These calculated values have been blurred a little, so none is exact.

Evaluating the dopant segregation energy referenced to the bulk for the sulfur dopant replacing germanium at site 3 of atomic plane 5 (coordinated by 1 Ge and 3 Si) at the interface between Si₀.₅Ge₀.₅ and amorphous Ti₀.₅₀(Si,Ge)0.50, sample 4 with approximate HSE06 with spin–orbit coupling gives -0.32 eV.
When boron substituted for germanium or silicon at the interface of Si₀.₅Ge₀.₅ grown on Si(111) (2D concentration of 1.95×10¹⁴ atoms per cm²) (remark: the alloy is an ordered stand-in) is treated with approximate r2SCAN, the E_seg (relative to bulk Si₀.₅Ge₀.₅) is about 0.05 eV.
For 1L-bismuth oxychloride/1L-phosphorene, approximate r²SCAN+rVV10 with HSE06 band edges gives the conduction band discontinuity ΔEc (positive if higher in the top layer) as -1.0 eV.
System: the Ca–Ge complex (CaZr–GeZr) in monoclinic zirconium oxide (remark: the host may rearrange around Ca_Zr–Ge_Zr(0)); functional: approximate HSE06; (0/-2) CTL above the VBM: about 1.99 eV.
Based on approximate r2SCAN, the activation energy of the diffusion coefficient for diffusion of the Mn_Cu-V_Cu complex in fcc copper is estimated at about 2.5 eV.
Within approximate HSE06, the complex binding energy (neutral defects, energy cost of separating the pair) for the Sn–vacancy complex (SnGa–VGa) in α-gallium mononitride comes to 3.16 eV.
In approximate PBE0, the (-1/-2) CTL above the VBM associated with the C–vacancy complex (CN–VN) in hexagonal boron nitride (remark: C_N–v_N(-1) has rearranged away from the named sites; at or just beyond a band edge in HSE06) is 6.1 eV.
The short answer is that the approximate r2SCAN E_seg (relative to bulk Si₀.₇₅Ge₀.₂₅) for sulfur substituted for germanium or silicon at the interface of Si₀.₇₅Ge₀.₂₅ grown on Si(110) (2D concentration of 1.19×10¹⁴ atoms per cm²) (remark: the alloy is an ordered stand-in) is about -0.05 eV.
The approximate r²SCAN+rVV10 result for the unrelaxed work of separation W_sep of monolayer MoS2 on Fe(110) is about 1.80 J/m2.
Question: For crystalline Zr3MoN4 on amorphous ZrO2 with 7 O/nm² between them (remark: a learned potential made the glass), what is the unrelaxed work of separation in approximate r2SCAN? Answer: about 5.19 J/m2.
With approximate HSE06, the 3D migration barrier for diffusion of the Al_Si-V_Si complex in diamond-cubic elemental silicon (neutral, unpaired electrons: 1) is about 0.82 eV.
The approximate HSE06 3D migration barrier for He migration by the interstitial mechanism in TiO2 (I41/amd, anatase, charge 0) is about 0.50 eV.
[approximate r²SCAN with HSE06 band edges] The hole injection barrier for MoSi2 on Si(001), with segregated N (remark: this method failed its lab check) is 0.87 eV.
For the Td-WTe₂/h-BN monolayer contact, the unrelaxed work of separation W_sep expected from approximate r²SCAN+rVV10 is about 0.46 J/m2.
We consider B on Ga's site next to a vacancy of N in wurtzite GaN (P63mc), for which the approximate r2SCAN lowest obtained energy ΔE_min at 3.73 Å defect spacing and charge +3, measured from the closest-pair configuration is 1.46 eV.
